Estimates, from a fitted model

Columns: ML-estimated atomic volume Ω [Å^3]; ML-estimated Debye temperature [K]; ML-estimated formation enthalpy [eV per atom]; ML-estimated bulk modulus K [gigapascals]; ML-estimated shear modulus [GPa]
Ir3NiN 12.16, 310, 0.19, 286, 107
CeC8O6Cl4 19.48, 200, -0.90, 12.5, 6.2
V4HoHO12 12.78, 390, -2.53, 84, 32.0
Pt0.1Cu0.9O 10.53, 340, -0.76, 131, 38.7
Fe0.94Mg0.06Te2 [Pnnm, orthorhombic] 21.8, 330, -0.20, 82, 62
Ti0.6Ge0.4Ta2O6 11.89, 440, -2.95, 187, 76
Tb2Sr5Tc2Br2O11 16.29, 340, -2.87, 87, 44.9
NbLaCa2O6 13.70, 460, -3.38, 130, 65
TmPS4 22.5, 260, -1.18, 43.7, 20.4
NH7BaC3O2Br2 13.33, 230, -0.84, 16.3, 8.4
HfGeS4 21.8, 260, -1.09, 43.8, 24.5
FeLi7C4 10.46, 600, -0.11, 60, 41.2
Sr2H14Cl4O15 [C2/c, monoclinic] 11.27, 300, -0.80, 27.2, 11.1
Re4CeAs2 17.23, 260, -0.36, 179, 78
CTlAu2 18.59, 130, 0.44, 82, 21.3
Zn7Ba9Cl2O15 18.03, 290, -2.47, 76, 31.3
Tb3SiCl3 25.4, 260, -1.87, 52, 29.9
AlSi12O5 17.17, 550, -0.97, 84, 48.8
ordered Mg0.5Cd0.5Cu 15.43, 280, -0.08, 86, 34.6
FeAg4GePbS6 21.5, 190, -0.35, 51, 16.8
Y2F3N6 12.59, 410, -1.67, 84, 40.6
TbIO 24.0, 200, -3.00, 40.7, 24.4
FeRb2B9Se9 22.1, 210, -0.39, 23.2, 14.0
Au3Sn5Yb2 [Cmc2_1, orthorhombic] 23.6, 180, -0.52, 73, 23.5
CoW3 [Pm-3n] 14.53, 350, 0.06, 320, 127
Co2Mn2SrNa2C3 15.36, 340, -0.07, 74, 42.1
ZnNa3F5 [Pbca, orthorhombic] 12.67, 390, -2.90, 44.2, 23.5
CeTlI 33.9, 130, -1.11, 31.4, 15.4
Mo2CF8 14.25, 250, -2.29, 21.9, 13.6
CsPBaO4 17.70, 270, -2.98, 46.6, 21.5
SnSr5S3 30.8, 270, -1.76, 42.1, 25.2
In9Al2K 26.7, 170, -0.10, 37.8, 14.0